Ag2S2O7 [P21/c]
functional: ML-DFT-r2SCAN
hole effective mass mp*: 4.7 m_0

Ca13Cu2TcO17 [P1]
functional: ML-DFT-r2SCAN
hole effective mass mp*: 14.7 m_0

Mg3GeO5 [P6_3mc]
functional: ML-DFT-r2SCAN
hole effective mass mp*: 3.01 m_0

C13H13N3O4 [Pc]
functional: ML-r²SCAN+rVV10
hole effective mass mp*: 8.5 m_0

CaFeGeO4 [Pnma]
functional: ML-r²SCAN+U
hole effective mass mp*: 23.6 m_0

B9H13NOS2 [Pmmn]
functional: ML-r²SCAN+rVV10
hole effective mass mp*: 6.6 m_0

Rb2Co4O7 [P-31m]
functional: ML-r²SCAN+U
hole effective mass mp*: 5.8 m_0

Y3TiO4Cl5 [Pnma]
functional: ML-DFT-r2SCAN
hole effective mass mp*: 2.52 m_0

NdSbO3 [Fddd]
functional: ML-r²SCAN+rVV10
hole effective mass mp*: 1.62 m_0

Rb3CaNi2F9 [P-3m1]
functional: ML-r²SCAN+U
hole effective mass mp*: 24.0 m_0

MgZnAt2I2 [Pnma]
functional: ML-r²SCAN+rVV10
hole effective mass mp*: 1.27 m_0

BaLaNpO6 [P-31c]
functional: ML-DFT-r2SCAN
hole effective mass mp*: 3.23 m_0

K8Hf3TiO12 [I-4m2]
functional: ML-DFT-r2SCAN
hole effective mass mp*: 4.2 m_0

Cs8Li4AlGa3As8 [Ibam]
functional: ML-r²SCAN+rVV10
hole effective mass mp*: 1.39 m_0

Li3PtY3O8 [R-3m]
functional: ML-DFT-r2SCAN
hole effective mass mp*: 2.89 m_0

SrPaF7 [P2_1/m]
functional: ML-DFT-r2SCAN
hole effective mass mp*: 5.8 m_0